Machine-learning estimates, not calculations

monoclinic HfO2 (space group P21/c), vacancy of O next to interstitial vanadium (V, which isn't a vacancy) by ML-HSE06 hybrid DFT -> E$_{bind}$ (Vac$_{O}^{0}$ + vanadium$_{i}^{1-}$ ⇌ (Vac$_{O}$–vanadium$_{i}$)$^{1-}$, energy released on pairing) 1.47 eV